Machine-learning estimates, not calculations

ML-predicted r2SCAN+rVV10 predicts that 3C-Ag(111) grown on chalcopyrite CaGeN2(110) (remark: this method failed a lab check: work of separation) has an ideal work of separation of 0.9 J m-2.
ML-predicted r2SCAN+rVV10 predicts that rhombohedral KErS2(0001) grown on trigonal Li2CeP2(0001) has an ideal work of separation of 0.6 J m-2.
ML-predicted r2SCAN+rVV10 gives orthorhombic TiSi(001) grown on hexagonal AuSn(0001) an ideal work of separation of 2.5 J m-2.
ML-predicted r2SCAN+rVV10 gives ilmenite-type CaSnO3(10-14) grown on orthorhombic perovskite YScO3(001) an ideal work of separation of 2.5 J m-2.
ML-predicted r2SCAN+rVV10 gives cubic InAs(100) grown on orthorhombic TcP3(100) an ideal work of separation of 1.4 J m-2.
ML-predicted r2SCAN+rVV10 gives cubic perovskite-structured SrMoO3(110) covered by Os(0001) (remark: this method has passed no lab check, and failed one on pairs that react) an ideal work of separation of 2.3 J m-2.
ML-predicted r2SCAN+rVV10 gives pyrochlore Bi2Ru2O7(110) grown on cubic CuCl(110) (remark: this method failed a lab check: work of separation) an ideal work of separation of 0.8 J m-2.
ML-predicted r2SCAN+rVV10 gives M'-type GdTaO4(010) grown on trigonal SnS2(0001) an ideal work of separation of 0.2 J m-2.
ML-predicted r2SCAN+rVV10 gives orthorhombic PtGe2(110) grown on face-centered cubic Th(110) an ideal work of separation of 3.2 J m-2.
ML-predicted r2SCAN+rVV10 gives tetragonal NbPd3(001) grown on D03 Fe3Si(100) an ideal work of separation of 5.6 J m-2.
ML-predicted r2SCAN+rVV10 predicts that hexagonal TiB2(0001) grown on tetragonal InGaP2(112) [zincblende (110)] (remark: this method failed a lab check: work of separation) has an ideal work of separation of 3.3 J m-2.
ML-predicted r2SCAN+rVV10 predicts that P-4m2 CdZnTe2(100) [zincblende (110)] on Fd-3m La2Hf2O7(110) has an ideal work of separation of 0.4 J m-2.
ML-predicted r2SCAN+rVV10 gives orthorhombic RuB2(100) grown on cubic Li2S(111) (remark: this method failed a lab check: work of separation) an ideal work of separation of 0.8 J m-2.
ML-predicted r2SCAN+rVV10 predicts that body-centered tetragonal Pa(110) grown on orthorhombic PdSi(111) has an ideal work of separation of 3.5 J m-2.
ML-predicted r2SCAN+rVV10 predicts that Sb(0001) on Li2O(110) (antifluorite structure) (remark: this method failed a lab check: a work of adhesion's change between two substrates) has an ideal work of separation of 0.3 J m-2.
ML-predicted r2SCAN+rVV10 predicts that cubic PbTiO3(110) grown on orthorhombic CaSnO3(001) has an ideal work of separation of 2.7 J m-2.
ML-predicted r2SCAN+rVV10 gives Fm-3m TaN(100) on P6/mmm LaGa2(0001) an ideal work of separation of 2 J m-2.
ML-predicted r2SCAN+rVV10 gives monoclinic Ta2Se3(10-1) grown on tetragonal NbTe4(100) an ideal work of separation of 0.4 J m-2.
ML-predicted r2SCAN+rVV10 predicts that Pm-3m PrHg(110) on Pnma YFeO3(001) (remark: this method failed a lab check: work of separation) has an ideal work of separation of 2.3 J m-2.
ML-predicted r2SCAN+rVV10 gives tetragonal TmOI(001) grown on tetragonal HgI2(001) an ideal work of separation of 0.2 J m-2.
ML-predicted r2SCAN+rVV10 predicts that rhombohedral NaLuS2(0001) grown on orthorhombic SrZnO2(001) has an ideal work of separation of 0.6 J m-2.
ML-predicted r2SCAN+rVV10 predicts that cubic TiC(100) grown on loellingite FeAs2(010) (remark: this method failed a lab check: work of separation) has an ideal work of separation of 1.3 J m-2.
ML-predicted r2SCAN+rVV10 gives P63/mmc V2GaC(0001) on Fm-3m Co(110) an ideal work of separation of 5.4 J m-2.
ML-predicted r2SCAN+rVV10 gives tetragonal Zr2Ni(110) grown on body-centered cubic Ra(110) an ideal work of separation of 1.4 J m-2.
ML-predicted r2SCAN+rVV10 gives orthorhombic perovskite CaMnO3(010) grown on cubic BP(100) an ideal work of separation of 2.6 J m-2.
ML-predicted r2SCAN+rVV10 predicts that Pm-3m TbHg(110) on P6/mmm NbB2(10-11) has an ideal work of separation of 2.5 J m-2.
ML-predicted r2SCAN+rVV10 predicts that tetragonal Hf3Ge2(111) grown on trigonal La2O2S(01-11) (remark: this method failed a lab check: work of separation) has an ideal work of separation of 1.5 J m-2.
ML-predicted r2SCAN+rVV10 predicts that Pm-3m Sc3InN(111) on P63mc ZnO(0001)A (remark: this method failed a lab check: work of separation) has an ideal work of separation of 4.7 J m-2.
ML-predicted r2SCAN+rVV10 predicts that cubic HoTe(100) grown on bct In(001) has an ideal work of separation of 0.9 J m-2.
ML-predicted r2SCAN+rVV10 predicts that Fd-3m YIr2(110) on P63/mmc Ti3AlC2(0001) has an ideal work of separation of 4.8 J m-2.
ML-predicted r2SCAN+rVV10 gives P63/mmc Cd(10-10) on I4mm Pb2ZrTiO6(100) [perovskite (110)] (remark: this method failed a lab check: work of separation) an ideal work of separation of 0.7 J m-2.
ML-predicted r2SCAN+rVV10 gives tetragonal W2B(101) grown on cubic Yb(100) an ideal work of separation of 2.9 J m-2.